Surrogate-model predictions for materials that may not exist

At the ML-r2SCAN+rVV10 level, amorphous silicon aluminum boron yttrium oxide (Si0.77Al0.09B0.07Y0.07O1.885) (remark: a learned potential made the glass) shows an E-modulus of 66 GPa.
According to ML-r2SCAN+rVV10, amorphous Si76Zn24 oxide (remark: a learned potential made the glass) has an E-modulus of 61 GPa.
At the ML-r²SCAN level, Fe-W-Co metallic glass (10 at.% W and 9 at.% Co, balance Fe) (remark: a learned potential made the glass; the modulus is about 15% above a fully relaxed glass's) shows an E-modulus of 159 GPa.
According to ML-r2SCAN+rVV10, amorphous tantalum lead silicon oxide (Ta0.53Pb0.44Si0.03O1.825) (remark: a learned potential made the glass) has an E-modulus of 50.0 GPa.
According to ML-r2SCAN+rVV10, amorphous calcium boron niobium oxide (Ca0.52B0.31Nb0.17O1.41) (remark: a learned potential made the glass) has an E-modulus of 67 GPa.
At the ML-r2SCAN+rVV10 level, a-Nb-H (48 at.% H, balance Nb, density 2.547 g/cm³) (remark: a learned potential made the glass) shows an E-modulus of 210 GPa.
At the ML-r2SCAN+rVV10 level, a-B-La-O (11 at.% La and 7 at.% O, balance B, density 2.063 g/cm³) (remark: a learned potential made the glass) shows an E-modulus of 166 GPa.
According to ML-r2SCAN+rVV10, amorphous bismuth niobium tellurium oxide (Bi0.6Nb0.2Te0.2O1.8) (remark: a learned potential made the glass) has an E-modulus of 48.5 GPa.